{"compound": "Ta3C2N", "space_group": "Immm", "method": "ML-DFT (r2SCAN)", "B0 [GPa]": 339}